Q: What does ML-HSE06 give for the point defect Li_Zn in MgZnS2 (Pna2_1, orthorhombic) (remark: further charges may be stable)?
A: The transition level ε(0/1−) measured from the VBM is 0.53 eV.

Q: What does ML-r2SCAN+rVV10 give for amorphous MgO-Y2O3-HfO2 (22 mol% Y2O3 and 7.3 mol% HfO2, balance MgO) (remark: a learned potential made the glass)?
A: The Young modulus is 120 GPa.

Q: What does ML-r2SCAN+rVV10 give for NiAl(110) on CdF2(111) (fluorite structure) (remark: this method failed a lab check)?
A: The work of separation W_sep is 0.93 J m⁻².

Q: What does ML-r2SCAN give for Sr2LaAl19Rh (P2, monoclinic)?
A: The compression modulus is 74 GPa.